tetragonal Hg2PtSc2 (space group No. 139)
functional: ML-r2SCAN
predicted E_gap: 0.00 eV

tetragonal MoO6TeZn (space group No. 113), antisite Zn on the Te sublattice
functional: ML-r²SCAN+rVV10 with HSE06 band edges
remark: further charges may be stable
donor level (+/0) above E_v: 1.37 eV

Na impurity in Ti at T = 650 K
functional: ML-r2SCAN
ΔG_seg at grain boundaries: -0.26 eV

orthorhombic Cd2O4Ti (space group No. 55)
functional: ML-r2SCAN
shear modulus of elasticity: 57 GPa

Zn0.9375Cd0.0625Te/GaSb heterostructure, strained to CdTe (001)
functional: ML-HSE06 + SOC
remark: this method failed a lab check
ΔE_v (Zn0.9375Cd0.0625Te relative to GaSb): -0.68 eV

orthorhombic GaO6Sc3 (space group No. 36)
functional: ML-HSE06
ε_inf: 4.04

orthorhombic Au2Ba6S (space group No. 58)
functional: ML-HSE06
predicted E_gap: 0.00 eV

Tl(10-10) contact to 1L BiOI
functional: ML-r²SCAN+rVV10
unrelaxed work of adhesion: 0.32 J m⁻²

a-P2O5–BaO–TiO2 (38.9 mol% P2O5, 45.8 mol% BaO, 15.3 mol% TiO2)
functional: ML-r²SCAN+rVV10
remark: a learned potential made the glass
modulus of elasticity in tension: 44.4 GPa

Na2Se (space group Fm-3m), F on Se's site
functional: ML-r²SCAN+rVV10 with HSE06 band edges
remark: further charges may be stable
acceptor level (0/-) above E_v: 3.19 eV

Sr10Cu3Si5Au2Br5 (space group P63/mmc)
functional: ML-r²SCAN+rVV10
bulk elastic modulus: 44.3 GPa

CaGa2O4 (space group P21/c), N on O's site, in the growth that favours it most
functional: ML-r²SCAN with HSE06 band edges
remark: further charges may be stable
formation energy ΔE_f with the Fermi level at the center of the bandgap: 2.34 eV

monoclinic BiNa2S4Y (space group No. 10)
functional: ML-r2SCAN
predicted E_gap: 2.36 eV

monoclinic Cr2O16P4Pb3 (space group No. 14)
functional: ML-r²SCAN+U
effective mass of holes: 13.0 mₑ

Pt(001) on top of LiYF4(101) (scheelite type)
functional: ML-r²SCAN+rVV10 with HSE06 band edges
electron Schottky barrier: 5.20 eV

MgO2H2(0001) deposited on Mg2Si(111)
functional: ML-r²SCAN+rVV10 with HSE06 band edges
ΔE_v (MgO2H2 relative to Mg2Si): -4.79 eV

orthorhombic CuGdO3 (space group No. 62), (100) surface plane
functional: an ML model of the study of adsorption in HSE06 (starting from r²SCAN's structures)
OH adsorption energy (HSE06): 1.27 eV

tetragonal K2O7SrU2 (space group No. 139)
functional: ML-HSE06
predicted E_gap: 3.80 eV

Zr3CrNTe (space group P-3m1)
functional: ML-HSE06
predicted E_gap: 0.00 eV

orthorhombic Cr2CsO7Rb (space group No. 63), Rb vacancy hopping, ion charge: 1, path: the easiest
functional: ML-HSE06 on a learned potential's paths
activation energy for migration: 1.02 eV

I-4 Ni3P(110) on I4/mmm Ca4Sb2O(001)
functional: ML-r²SCAN+rVV10
remark: this method failed a lab check
W_sep: 1.34 J m⁻²

RuAl/c-BN(110) interface
functional: ML-r²SCAN with HSE06 band edges
remark: this method failed a lab check
electron Schottky barrier: 3.04 eV

BaYTe2 (space group R3m)
functional: ML-r²SCAN+rVV10
bulk elastic modulus: 45.8 GPa

a-Ge4As48Te48 (at.%)
functional: ML-r²SCAN with HSE06's shift
remark: a learned potential made the glass; this method failed a lab check
predicted optical band gap E_g from the Tauc plot: 0.70 eV